README: all listed values are machine-learned estimates of what the stated method would give and should not be cited as calculations or measurements. Some random noise has been added.

The ML-predicted HSE06 functional places the binding energy (positive if they attract) (between neutral defects) for a B-site vacancy adjacent to Mo on the B site in cubic BAs (F-43m, cubic) at about 1.4 eV.
With ML-predicted HSE06, the binding energy (positive if they attract) (between neutral defects) for a defect pair of nitrogen incorporated on the antimony sublattice and gold incorporated on the gallium sublattice in gallium(III) antimonide (GaSb) is about 0.0 eV.
For a substitutional gallium atom at the interface of Si(110) with an overlayer of Os (remark: an idealized interface), the dopant segregation energy (positive if the dopant prefers the semiconductor interior to every interface site) expected from ML-predicted r²SCAN is about -0.57 eV.
[ML-predicted HSE06] The overall binding energy for a dopant-vacancy complex of composition SeNV in Ge (remark: all defects neutral) is 4.0 eV.
For a single zinc interstitial added to the vacancy-centred Se3V cluster in diamond-cubic Ge (Fd-3m), we find the ML-predicted HSE06 interstitial binding energy (relative to the existing neutral cluster and a distant neutral interstitial, positive if bound) to be 2.5 eV.
The value we adopt for the ML-predicted HSE06 complex binding energy (neutral defects, positive if bound) of a Cu interstitial adjacent to a missing As atom in zincblende AlAs (F-43m, No. 216) is 1.8 eV.
This section concerns the (N<sub>O</sub> + N<sub>i</sub>) complex in corundum (aluminum(III) oxide), whose association energy for neutral defects (positive = bound) in ML-predicted HSE06 is 2.1 eV.
Question: For the Zn_Si substitutional defect at the interface between TiO2 and Si(001) (remark: an idealized interface; a learned potential made the glass), what is the interfacial segregation energy in ML-predicted r²SCAN? Answer: about -0.66 eV.
Next is the tantalum interstitial at the plane of contact between Au3Zn and Si(111) (remark: an idealized interface), where ML-predicted r²SCAN puts the segregation energy (final minus initial energy as the dopant leaves the semiconductor interior for the best interface site) at about -1.6 eV.
Note on aluminum replacing silicon neighboring rhenium replacing silicon in quartz (silicon(IV) oxide) (P3_221, #154): E_b for neutral defects (> 0 is attractive) with ML-predicted HSE06 is 2.6 eV.
For diamond cubic Si (Fd-3m) containing a single zirconium interstitial attached to a vacancy whose nearest neighbours include two Ge, the interstitial binding energy (relative to the existing neutral cluster and a distant neutral interstitial, positive if bound) at the ML-predicted HSE06 level of theory is 3.2 eV.
What does ML-predicted r²SCAN give for the segregation energy per dopant atom of a single iron interstitial located at the Si(001)/Os boundary (remark: an idealized interface)? about -1.70 eV.
